Output of a DFT surrogate:

Crystal  Functional  Specific mass [g cm⁻³]
amorphous Si50Y50 oxynitride with 40% N  an ML model of a learned potential  4.17
amorphous Ge46Ga5S31Se18  an ML model of a learned potential  4.04
amorphous Si0.92Ti0.08O1.381N0.413  an ML model of a learned potential  2.50
amorphous Ga16Ge29Si8Se28S19  an ML model of a learned potential  4.07
amorphous Ge24Si9Te46S21  an ML model of a learned potential  4.32
amorphous Si0.88Ta0.12O1.117N0.628  an ML model of a learned potential  3.33
amorphous As9Te27S64  an ML model of a learned potential  3.53
amorphous Ge45As6Sb8Se41  an ML model of a learned potential  4.81